Estimated by a model fitted to DFT

surrogate r2SCAN+rVV10 gives P-6m2 NbN(10-12) on P63mc MoN(10-10) a work of separation of 4.96 J/m². surrogate r2SCAN+rVV10 gives the hexagonal Pd₂Ge(101̄0)/hexagonal In₂Se₃(101̄0) interface (remark: this method failed a lab check: work of separation) a work of separation of 1.37 J/m². surrogate r2SCAN+rVV10 predicts that the 4H SiC(101̄0)/orthorhombic Li₂PdO₂(011) interface has a work of separation of 1.97 J/m². surrogate r2SCAN+rVV10 gives Li(110) on HfSi2(101) (C49 structure) (remark: this method has passed no lab check, and failed one on pairs that react) a work of separation of 1.99 J/m². surrogate r2SCAN+rVV10 predicts that Ti₂N(110) with a Pt₃Sn(111) overlayer (remark: this method has passed no lab check, and failed one on pairs that react) has a work of separation of 3.94 J/m². surrogate r2SCAN+rVV10 gives the bcc Cs(111)/cubic InP(111)B interface (remark: this method failed a lab check: work of separation) a work of separation of 1.45 J/m². surrogate r2SCAN+rVV10 gives the MAX-phase Ti₂AlN(101̄0)/fcc Cu(110) interface a work of separation of 2.11 J/m². surrogate r2SCAN+rVV10 predicts that Fm-3m KBr(100) on Pm-3m K3AuO(100) has a work of separation of 0.21 J/m². surrogate r2SCAN+rVV10 predicts that the orthorhombic PdP₂O₆(010)/tetragonal BaHfN₂(001) interface has a work of separation of 1.16 J/m². surrogate r2SCAN+rVV10 predicts that the hexagonal BaAg₅(101̄0)/trigonal SrZn₂P₂(0001) interface (remark: this method failed a lab check: work of separation) has a work of separation of 1.09 J/m². surrogate r2SCAN+rVV10 gives the rhombohedral PdCoO₂(0001)/AuCu3-type TmIn₃(111) interface a work of separation of 4.03 J/m². surrogate r2SCAN+rVV10 gives the NiAs-type RhTe(101̄0)/orthorhombic BaAu₂P₄(001) interface (remark: this method failed a lab check: work of separation) a work of separation of 0.87 J/m². surrogate r2SCAN+rVV10 gives the monoclinic TaSe₃(101̄)/orthorhombic V₂MoO₈(010) interface (remark: this method failed a lab check: work of separation) a work of separation of 0.24 J/m². surrogate r2SCAN+rVV10 gives the Cu3Au-type PaIr₃(100)/rhombohedral NaHoS₂(101̄4) interface (remark: this method failed a lab check: work of separation) a work of separation of 1.84 J/m². surrogate r2SCAN+rVV10 gives the bcc Nb(100)/orthorhombic CaMnO₃(010) interface (remark: this method failed a lab check: work of separation) a work of separation of 3.9 J/m². surrogate r2SCAN+rVV10 predicts that the cubic Mo₃Ga(110)/rhombohedral CsICl₂(011̄2) interface (remark: this method failed a lab check: work of separation) has a work of separation of 2.42 J/m².